Machine-learning estimates, not calculations

| compound | functional | remark | work of separation [J/m²] |
|---|---|---|---|
| R-3m MoB2(10-11) on C2/c SrGa4O7(001) | ML-predicted r2SCAN+rVV10 | this method failed a lab check: work of separation | 2.42 |
| Ru(10-10) on PbClF(001) | ML-predicted r2SCAN+rVV10 | this method failed a lab check: work of separation | 0.94 |
| W<sub>2</sub>C(010) on Te<sub>2</sub>O<sub>5</sub>(100) | ML-predicted r2SCAN+rVV10 | this method failed a lab check: work of separation | 4.14 |
| Cu<sub>2</sub>ZnGeSe<sub>4</sub>(001) on AgCl(100) | ML-predicted r2SCAN+rVV10 | - | 0.67 |
| VTc(110) on K<sub>2</sub>UO<sub>4</sub>(001) | ML-predicted r2SCAN+rVV10 | this method failed a lab check: work of separation | 1.03 |
| Ba<sub>2</sub>ZnSb<sub>2</sub>(110) on YSF(0001) | ML-predicted r2SCAN+rVV10 | - | 0.81 |
| Lu(10-10) on CuAlSe<sub>2</sub>(103) | ML-predicted r2SCAN+rVV10 | this method failed a lab check: work of separation | 2.38 |
| Sc<sub>2</sub>O<sub>2</sub>S(0001) on KAuO<sub>2</sub>(011) | ML-predicted r2SCAN+rVV10 | - | 0.73 |